These calculated values have been blurred a little, so none is exact

Calculations on a complex of substitutional silicon on the hafnium sublattice and tungsten replacing a hafnium atom in HfZrO4 (Pc) (an ordered alloy) with approximate HSE06 yield a position of the +1/0 level above the VBM of 3.86 eV.
With approximate HSE06, we obtain for the Si_Al-V_O pair in α-Al2O3 (remark: Si_Al–v_O(-3) can rearrange into a lower defect; Si_Al–v_O can rearrange into a lower defect) a E(-2/-3) − E_VBM of 7.57 eV.
With approximate HSE06, we obtain for one As atom in place of a host Ga atom directly beside As occupying one Ga site in ZB GaAs (remark: the host may rearrange around As_Ga–As_Ga(0)) a thermodynamic +2/0 level above the valence band of 0.89 eV.
Calculations on the Nb-on-Hf substitution paired with Sn at a site normally held by Hf at nearest-neighbour distance in monoclinic HfO2 (P21/c) with approximate HSE06 yield a transition level for +1/0 relative to the VBM of 3.43 eV.
With approximate HSE06, we obtain for Sn on Si's site next to a vacancy of Si in silicon (remark: at or just beyond a band edge in HSE06) a thermodynamic charge transition level (+2/+1) from the valence band of -0.01 eV.
With approximate HSE06, we obtain for F on O's site next to Ge on Si's site in α-quartz SiO2 a ε(+1/0) − E_V of 4.07 eV.
Calculations on the first-neighbour pair formed by P at a site normally held by Te and a vacancy on the Zn sublattice in ZnTe (F-43m) with approximate HSE06 (remark: the host may rearrange around P_Te–v_Zn(+1); P_Te–v_Zn can rearrange into a lower defect) yield a position of the +1/-1 level above the VBM of 0.55 eV.
With approximate HSE06, we obtain for a vacancy of O next to a vacancy of O in m-ZrO2 a transition level above valence band (+2/+1) of 4 eV.